# Properties predicted by machine learning (not simulated directly)

ML-r2SCAN+rVV10 run on Sn(100)–monolayer SnSe interface finished: unrelaxed work of separation W_sep = 0.55 J m⁻²
ML-r2SCAN with HSE06's shift run on Si0.42B0.26Al0.24Zn0.08Ox glass (remark: a learned potential made the glass; this method failed a lab check) finished: estimated Tauc optical gap = 6.02 eV
ML-HSE run on SrMg2As2 [P-3m1], Sr vacancy (remark: further charges may be stable) finished: E(0/-1) - E_VBM = 0.05 eV
ML-r²SCAN run on RaGdSi2Se6 [P21/c], at 300 K finished: lattice thermal conductivity κ_pure of isotopically pure material = 0.63 W/m·K
ML-r²SCAN run on MnPt4IrFe2 [#99] finished: B0 = 227 GPa
ML-r2SCAN with HSE06 band edges run on Ni2In on c-BN(001) (remark: this method failed a lab check) finished: electron barrier height = 3.43 eV
ML-r2SCAN+rVV10 with HSE06 band edges run on W(110)/LaScO3(001) stack finished: electron barrier height = 1.77 eV
ML-HSE06 + spin-orbit coupling run on GaP0.3125Sb0.6875–In0.9375Al0.0625As0.4375P0.5625 heterointerface, (110) orientation, at the in-plane lattice constant of InP (remark: this method failed a lab check) finished: valence band step from In0.9375Al0.0625As0.4375P0.5625 to GaP0.3125Sb0.6875 = 0.65 eV
ML-r2SCAN with HSE06 band edges run on Ag2ErAcSe4 [#35], Ac on the Er site, in the growth that favours it most (remark: further charges may be stable) finished: defect formation energy with EF halfway between the VBM and CBM = 0.14 eV
ML-r2SCAN+rVV10 run on Cs3Tl2Cl9 [R-3c] finished: effective mass of holes = 2.95 m_e
ML-HSE run on Y3CrLiO8 [#186] finished: enthalpy of formation = -2.90 eV/atom
ML-HSE run on GaMg2PN4 [#31], substitutional Li on the Mg site (remark: further charges may be stable) finished: E(0/-1) - E_VBM = 0.68 eV